Estimated by a model fitted to DFT

## wurtzite GaN in P63mc, Ge_Ga-Cl_i complex
ML-estimated HSE06 results
remark: shallow levels aren't counted
ε(+1/0) − E_V: 2.05 eV

## monoclinic ZrO2 in P21/c, C interstitial paired with interstitial H
surrogate HSE06 results
remark: shallow levels aren't counted
+1/-1 transition level relative to the CBM (downward): 2.03 eV

## 3C-SiC, As on Si's site next to S on C's site
surrogate HSE06 results
fixed-charge binding energy (q = +3): -1.55 eV

## tetragonal SrTiO3, complex of Y at a site normally held by Ti and Ta substituting for Sr at nearest-neighbour separation
ML-estimated HSE06 results
remark: shallow levels aren't counted
+2/+1 thermodynamic level below the CBM: 0.54 eV

## alpha-quartz SiO2 in P3221, nearest-neighbour configuration of one Na atom in place of a host Si atom and Fe substituting for Si
ML-predicted HSE06 results
binding energy (positive if they attract) (between neutral defects): 1.78 eV

## α-Al2O3, Si substituting for Al paired with Sr on the Al site
estimated HSE06 results
remark: shallow levels aren't counted
+2/+1 level relative to the VBM: 0.48 eV

## In2O3, Fe in interstitial configuration in the +1 charge state, bixbyite
ML-predicted r2SCAN results
migration barrier: 0.57 eV

## beta-Ga2O3 in C2/m, Mg_Ga-Mo_Ga complex
surrogate HSE06 results
fixed-charge binding energy (q = +2): 1.25 eV